Nb3Be2Si3 (space group Cmcm) by ML-PBEsol → estimated band gap 0.0 eV
amorphous SiO2/HfO2 gate stack with 50% Ho–50% Y oxide dipole layer by ML-r2SCAN (remark: a learned potential made the glass; this method failed a lab check; the HfO2 is largely crystalline) → threshold shift -0.37 V
amorphous Hf0.61Al0.26Ti0.13Ox by ML-r²SCAN+rVV10 (remark: a learned potential made the glass) → formation energy -3.6 eV/atom
amorphous Si76Ca24 oxynitride with 40% N by ML-r²SCAN+rVV10 (remark: a learned potential made the glass) → density 2.8 g/cm³
monoclinic CoGe(100)/tetragonal GeO2(100), coincidence cell 3 by ML-r²SCAN+rVV10 (remark: this method failed a lab check) → work of separation 1.1 J/m²
amorphous Ge41As59 by an ML model of a learned potential → density 4.8 g/cm³
MnNbF6·5H2O (space group C2) by ML-r²SCAN+U+rVV10 and HSE06 → static dielectric constant 6.2
BiScO3/Sr0.5Pb0.5SnO3 on LaGaO3(001) by an ML model of a dielectric-dependent hybrid + spin-orbit coupling (remark: this method failed a lab check) → electron barrier from the first layer into the second -0.5 eV
trigonal CaMg2As2(10-11)/cubic SiGe(110) by ML-r²SCAN+rVV10 (remark: this method failed a lab check) → work of separation 0.8 J/m²
La12Zn15Mo10P15 (space group P-1) by ML-r²SCAN, quasi-harmonic to first order → mean linear thermal expansion at 300 K by r2SCAN 10 10⁻⁶/K
AlSCl(0 1 0) surface (space group Pca2_1) by ML-r²SCAN+rVV10 → surface energy 0.1 J/m2
GaAs0.5Sb0.5/In0.25Al0.0625Ga0.6875As on InP(001) by ML-HSE06 + spin-orbit coupling (remark: this method failed a lab check) → electron barrier from the first layer into the second -0.3 eV
FeTcO3 (space group Cc) by ML-r²SCAN+U → estimated band gap 1.0 eV
RbBeNbO4(1 1 0) surface (space group Pna2_1) by ML-r2SCAN → ionization potential 6.1 eV
Sr2ZnTe3 (space group Cc) by ML-r2SCAN → bulk modulus 30 GPa
amorphous GeMgOx (Ge:Mg = 88:12) by an ML model of a learned potential → density 3.2 g/cm³